Formula; Space group; Functional; Bulk modulus B_0 [GPa]
MnCu₅; P3̄m1, No. 164; ML-DFT-r2SCAN; 146
K₂B₃C₃; P321, No. 150; ML-r²SCAN+rVV10; 96
MoMnGa; I4mm, No. 107; ML-DFT-r2SCAN; 161
V₃MoRu; C2/m, No. 12; ML-DFT-r2SCAN; 246
Fe₂Pt₉; P2₁/c, No. 14; ML-DFT-r2SCAN; 245
Y₃Pt₈Ga₃; C2/m, No. 12; ML-r²SCAN+rVV10; 161
K₄N₃; R3̄m, No. 166; ML-DFT-r2SCAN; 13.6
Sr₃SnO₄; P4̄2m, No. 111; ML-DFT-r2SCAN; 67
CdTi₃N₂; R3̄m, No. 166; ML-DFT-r2SCAN; 171
Al₅In₂SbO₁₃; P2₁, No. 4; ML-DFT-r2SCAN; 184
V₁₂CoSi₃; Pmmm, No. 47; ML-DFT-r2SCAN; 206
NiScCr; Fmm2; ML-DFT-r2SCAN; 105
Sc3Hf3N5; C2/m; ML-DFT-PBEsol; 209
Ag₁₁Ge₈Pd₂; P3̄m1, No. 164; ML-r²SCAN+rVV10; 99
BaCaLa3As14Pd20; P-3m1; ML-DFT-r2SCAN; 113
KNbGa2Hg6Au9; Pmm2; ML-DFT-r2SCAN; 67
VMnCu2; Pmmn; ML-DFT-r2SCAN; 128
HfTi₅Ga₇; Imm2, No. 44; ML-DFT-r2SCAN; 125
PrPt₃Au₂; P6/mmm, No. 191; ML-DFT-r2SCAN; 169
SmRhSb; P6₃/mmc, No. 194; ML-DFT-r2SCAN; 106
RbTa₂Cd₄; Pmm2, No. 25; ML-r²SCAN+rVV10; 40.8
Sc₈Ta; I4/mmm, No. 139; ML-DFT-r2SCAN; 59
HfTiMoAl; F4̄3m, No. 216; ML-DFT-r2SCAN; 148
Sc₅TaMn₄Ga₆Ru₂; Cc, No. 9; ML-DFT-r2SCAN; 106
Be₃Zn₃Cd₂Te₈; R3̄m, No. 166; ML-DFT-r2SCAN; 46.3
SrAc₂O₄; I4̄2d, No. 122; ML-DFT-r2SCAN; 102
Fr₃Mn₄CuCd₄In₈S₂₀; I4̄, No. 82; ML-DFT-r2SCAN; 42.2
Y2NiBi4Ru; P63/mmc; ML-r²SCAN+rVV10; 81
LuBi₃B₇Mo₇O₂₇; P6₃/m, No. 176; ML-r²SCAN+U; 135
Sr₄Ca₂Ni₂CO₁₂; P1̄, No. 2; ML-r²SCAN+U; 105
SrPtF6; R-3m; ML-DFT-r2SCAN; 65
Mn₂TiSe₆; C2/m, No. 12; ML-r²SCAN+rVV10; 34.0